1. zirconium tantalum titanium silicide Zr2TaTi4Si4 [C2/m]: ML-r2SCAN Drude plasma energy ħΩ_p 2.5 eV
2. Y2Au on 6H-SiC(000-1): ML-r2SCAN with HSE06 band edges (remark: this method failed a lab check) electron Schottky barrier 1.7 eV
3. thorium hafnium oxide ThHf6O14 [Pmm2]: ML-r2SCANh ε(0) 39
4. amorphous Ge71Al16Ti13 oxynitride with 37% N: ML-r2SCAN (remark: a learned potential made the glass) predicted band gap Eg including band-tail states 2.3 eV